Estimated by a model fitted to DFT

estimated r²SCAN+rVV10 gives monoclinic HfZrO4(102) [ferroelectric hafnia (210)] covered by CdP2(110) a work per unit area to separate the interface into two free surfaces of 1.14 J/m2.
estimated r²SCAN+rVV10 gives the MoN(10−10) (δ-MoN type)–Rh(111) interface (remark: this method has passed no lab check, and failed one on pairs that react) a reversible work per unit area to separate the interface into two free surfaces of 3.41 J/m2.
estimated r²SCAN+rVV10 gives Na3Sb(0001) covered by Si(110) a work per unit area to separate the interface into two free surfaces of 0.74 J/m2.
estimated r²SCAN+rVV10 predicts that PtS(001) covered by hexagonal CdS(11-20) has a work per unit area to separate the interface into two free surfaces of 0.92 J/m2.